Estimates, from a fitted model

# ML-estimated volume per atom [Å³]; ML-estimated highest optical phonon frequency [meV]
Rb$_2$Li$_2$HfSe$_4$ is 29.3 44
Rb$_2$Ir(BrO$_3$)$_6$ (R$\bar{3}$) is 16.25 110
NdCrVO is 15.54 57
ZnBi$_2$Te$_2$S$_2$O$_{14}$ is 13.99 130
K$_3$HoS$_2$ is 32.9 32
Ba$_3$MgTaVO$_9$ is 13.60 100
CPO$_2$ClF$_2$ is 16.72 200
K$_4$Ge$_2$Pt$_7$ is 21.2 33